## Ti3SbN (space group No. 63), (023)-oriented surface
an ML model of the study of adsorption in HSE06+D4 (starting from r2SCAN's structures) results
energy of adsorption of chlorine from D4-corrected HSE06: -3.00 eV

## Ni13Hf2Se5 (space group No. 87), (110)-oriented surface
an ML model of the study of adsorption in HSE06 (starting from r2SCAN's structures) results
hybrid-DFT (HSE06) adsorption energy for *O: 0.53 eV

## SrY2Ga2O2 (space group No. 139), (112)-oriented surface
ML-r²SCAN results
E_ads of NH3 (r2SCAN): -1.07 eV

## Si20Se19 (space group No. 1), (110)-oriented surface
an ML model of the study of adsorption in HSE06 (starting from r2SCAN's structures) results
hybrid-DFT (HSE06) adsorption energy for *H: -0.47 eV

## Hf9InSn2 (space group No. 123), (111)-oriented surface
an ML model of the study of adsorption in HSE06+D4 (starting from r2SCAN's structures) results
CO adsorption energy (HSE06+D4): -3.45 eV

## TiNi2P2 (space group P-3m1), (10-11) surface
an ML model of the study of adsorption in HSE06 (starting from r2SCAN's structures) results
E_ads of OH (HSE06): -0.35 eV

## alpha-lithium amidoborane (LiBNH5), (001)-oriented surface
ML-r²SCAN results
E_ads of CO (r2SCAN): -0.20 eV

## Cu4PdS4 (space group No. 121), (102)-oriented surface
ML-r²SCAN results
DFT-r2SCAN adsorption energy of atomic fluorine: 0.50 eV

## Ni3PdTa4 (space group I4/mmm), (101) surface
ML-RPBE results
hydrogen adsorption energy calculated with the RPBE functional: -0.73 eV

## Gd2Ni2Ca (space group No. 65), (010)-oriented surface
ML-RPBE results
hydrogen adsorption energy calculated with the RPBE functional: -0.58 eV

## BiIr2Y3 (space group Pm), (110) surface
an ML model of the study of adsorption in HSE06 (starting from r2SCAN+rVV10's structures) results
E_ads of CO (HSE06): -2.25 eV

## Y5Ca24 (space group No. 217), (110)-oriented surface
ML-RPBE results
nitrogen adsorption energy calculated with the RPBE functional: -2.23 eV

## Ir2ScSi (space group Pnma), (110) surface
an ML model of the study of adsorption in HSE06+D4 (starting from r2SCAN's structures) results
energy of adsorption of sulfur from D4-corrected HSE06: -2.59 eV

## ZrTiPtN (space group No. 63), (150)-oriented surface
ML-r²SCAN results
DFT-r2SCAN adsorption energy of atomic fluorine: -2.50 eV

## MnNi3 (space group Pm-3m), (110) surface
ML-r²SCAN results
E_ads of CO (r2SCAN): -1.98 eV

## Mn3SiN (space group No. 63), (010)-oriented surface
ML-r²SCAN results
E_ads of OH (r2SCAN): -0.80 eV

## V4Tl5Pd3 (space group No. 5), (100)-oriented surface
ML-RPBE results
nitrogen adsorption energy calculated with the RPBE functional: 0.56 eV

## TiV11B8C4 (space group Cmmm), (010) surface
ML-RPBE results
nitrogen adsorption energy calculated with the RPBE functional: -0.98 eV

## In5C3 (space group No. 147), (10-10)-oriented surface
ML-r²SCAN results
DFT-r2SCAN adsorption energy of atomic hydrogen: -0.19 eV

## Sr4Mg6Zn3Ag11 (space group No. 63), (310)-oriented surface
ML-RPBE results
nitrogen adsorption energy calculated with the RPBE functional: -0.04 eV

## Ca2PdGe3 (space group Fmmm), (133) surface
ML-RPBE results
RPBE Ead(CO): -0.61 eV

## ErOsSb (space group No. 62), (101)-oriented surface
ML-RPBE results
carbon adsorption energy calculated with the RPBE functional: 2.09 eV

## Mg5Pt6Ge (space group Cmmm), (041) surface
ML-r²SCAN results
DFT-r2SCAN adsorption energy of atomic carbon: 3.22 eV

## VWB2 (space group Amm2), (001) surface
an ML model of the study of adsorption in HSE06 (starting from r2SCAN's structures) results
hybrid-DFT (HSE06) adsorption energy for *O: -1.23 eV

## Fe2SiB2 (space group No. 127), (221)-oriented surface
an ML model of the study of adsorption in HSE06 (starting from r2SCAN's structures) results
hybrid-DFT (HSE06) adsorption energy for *O: -0.79 eV

## Nb3Ag5 (space group No. 65), (151)-oriented surface
ML-r²SCAN results
DFT-r2SCAN adsorption energy of atomic hydrogen: -0.82 eV

## Nb3Co3AlSnSb (space group No. 8), (001)-oriented surface
ML-RPBE results
oxygen adsorption energy calculated with the RPBE functional: -1.51 eV

## Mn6RhRu (space group I-42m), (101) surface
ML-RPBE results
hydrogen adsorption energy calculated with the RPBE functional: -0.51 eV

## Al2TiN3 (space group No. 139), (001)-oriented surface
ML-r²SCAN results
DFT-r2SCAN adsorption energy of atomic nitrogen: 0.42 eV

## Pd2AgRh (space group No. 160), (01-18)-oriented surface
ML-r²SCAN results
E_ads of OOH (r2SCAN): 3.56 eV

## In8Ge (space group No. 139), (301)-oriented surface
ML-RPBE results
hydrogen adsorption energy calculated with the RPBE functional: 0.54 eV

## Pt2ZnGa (space group I4/mmm), (112) surface
ML-RPBE results
RPBE Ead(CO): -0.81 eV